Machine-learning estimates for known or invented materials:

| Formula | Symmetry | System | Theory | Remark | Result |
|---|---|---|---|---|---|
| amorphous Ta40Ti38Hf22 oxide | - | - | ML-r2SCAN+rVV10 | a learned potential made the glass | mass density ρm 6.8 g/cc |
| Fr₂ThSe₃ | C2/m | - | ML-r2SCAN+rVV10 | - | mh* 2.4 m₀ |
| Ca-terminated CaZrO₃(010)–Al(111) interface | - | - | ML-r2SCAN+rVV10 with HSE06 band edges | - | n-type barrier height 1.0 eV |
| film of Mo₃Ca on a-SiO₂ | - | - | ML-r²SCAN | a learned potential made the glass | unrelaxed W_sep 2.3 J/m^2 |
| ZrI₂ | P6₃/mmc | - | ML-HSE06 | - | estimated electronic band gap 0.8 eV |
| La6FeNi2 | P-62m | (10-10) surface | ML-r²SCAN | - | surface energy per unit area 0.7 J/m^2 |
| Tl2PtS2 | Pbam | interstitial S | an ML model of the study of a defect (r2SCAN+rVV10, against HSE06's band edges) | further charges may be stable | E_form (mid-gap Fermi level, growth conditions favoring the defect) 1.0 eV |
| LaY₂Hf | P4mm | - | ML-r²SCAN | - | bulk modulus K 42 GPa |
| BaMoO3(SO3) | P21/c | - | ML-HSE06 | - | ε_inf 3.3 |
| DyNO₃ | P2₁/m | - | ML-r²SCAN | - | ion-clamped dielectric constant (r²SCAN) 3.6 |
| BiOCl monolayer on a Pd(110) electrode | - | - | ML-r2SCAN+rVV10 with HSE06 band edges | this method failed a lab check | n-type barrier height 0.0 eV |
| h-BN monolayer on a NbSe₂ electrode | - | - | ML-r2SCAN+rVV10 | - | unrelaxed work of adhesion 0.3 J/m^2 |